Estimates, from a fitted model

Columns: ML-estimated forbidden gap [eV]; ML-estimated linear thermal expansion coefficient [10⁻⁶/K]; ML-estimated bulk modulus B [GPa]; ML-estimated modulus of rigidity [GPa]; ML-estimated volume per atom [Å³/atom]
SrCe2S4 = 2.10, 13, 66, 34, 24.4
Ce0.5Nd0.5H3 = 1.63, 15, 68, 43, 10.79
C6H4N3Se2O1.5S0.5 = 2.30, 26, 12, 6.4, 12.90
Ge2Bi2Te4Se = 0.39, 17, 41, 20, 29.3
Pr2CuGeO6 = 2.06, 10, 150, 63, 12.12
In0.96Ga0.04N = 0.99, 4.2, 130, 60, 15.20
orthorhombic Rb5GaO4 [Pbca, orthorhombic] = 3.41, 25, 35, 12, 21.7
Cu3NbS2.5Se1.5 = 2.29, 11, 43, 26, 21.0